compound & space group & system & functional & remark & E(+/0) - E_VBM [eV] \\
\hline
Li2PdO2 & Immm, orthorhombic & Nd replacing Pd & ML-HSE06 & further charges may be stable; 4f levels left out & 2.2 \\
Ga2S3 & Cc, monoclinic & P replacing Ga & ML-r2SCAN with HSE06 band edges & further charges may be stable & 1.1 \\
H22C24Br3N3O10 & P2_1, monoclinic & missing H atom & ML-r2SCAN with HSE06 band edges & further charges may be stable & 0.8 \\
LaScN2 & P6_3mc, hexagonal & N antisite on the Sc site & ML-r2SCAN with HSE06 band edges & further charges may be stable & 0.9 \\
ordered SrSe0.2S0.8 & C2/m, monoclinic & Se interstitial & ML-r2SCAN with HSE06 band edges & further charges may be stable & 0.4 \\
CaTi2O5 & P-1, triclinic & Hf replacing Ca & ML-r2SCAN with HSE06 band edges & further charges may be stable & 4.1 \\
LiGe2As3 & Cmc2_1, orthorhombic & Pt replacing Li & ML-HSE06 & further charges may be stable & 0.5 \\
Bi3Ga5O12 & Ia-3d, cubic & Mg replacing Ga & ML-HSE06 & further charges may be stable & 0.2 \\
Cd3BeTe4 & I-42m & Al on Be's site & ML-r2SCAN+rVV10 with HSE06 band edges & further charges may be stable & 2.1 \\
CuZn2AlTe4 & I-42m, tetragonal & Si replacing Al & ML-HSE06 & further charges may be stable & 1.4 \\
Li5TaO5 & C2/c & F on O's site & ML-HSE06 & further charges may be stable & 4.8 \\
BaRu2Ge4S6 & Pbca, orthorhombic & missing S atom & ML-DD-RSH-CAM & further charges may be stable & 0.7 \\
Mg2ZnSe2S & Cc, monoclinic & H interstitial defect & ML-DD-RSH-CAM & further charges may be stable & 2.6 \\
ordered Ca0.75Sr0.25O & Cmmm, orthorhombic & Sc replacing Sr & ML-HSE06 & further charges may be stable & 5.0 \\
YHgO2 & P6_3/mmc, hexagonal & H interstitial defect & ML-r2SCAN with HSE06 band edges & further charges may be stable & 2.0 \\
αII-VO(PO4) & - & Cl replacing O & ML-HSE06 & further charges may be stable & 1.5 \\
Ge(SO3)2 & P21/c & O vacancy & ML-r2SCAN with HSE06 band edges & further charges may be stable & 2.3 \\
InGeTe3 & P-31m, trigonal & F replacing Te & ML-DD-RSH-CAM & further charges may be stable & 1.0 \\
BaSiO3 & R-3m & Cl on O's site & ML-HSE06 & further charges may be stable & 4.9 \\
InNbO4 & C2/c & Nb on In's site & ML-r2SCAN with HSE06 band edges & further charges may be stable & 4.1 \\
BaHgO2 & P6_3/mcm, hexagonal & Cl replacing O & ML-HSE06 & further charges may be stable & 2.5 \\
AgBr(IO3)4 & P1, triclinic & H interstitial defect & ML-DD-RSH-CAM & further charges may be stable & 2.7 \\
Cs3La2AuS4 & P2_1/m, monoclinic & missing S atom & ML-HSE06 & further charges may be stable & 1.2 \\
ordered Zr0.5Ti0.5O2 & P2/c, monoclinic & vanadium replacing Ti & ML-r2SCAN with HSE06 band edges & further charges may be stable & 2.5 \\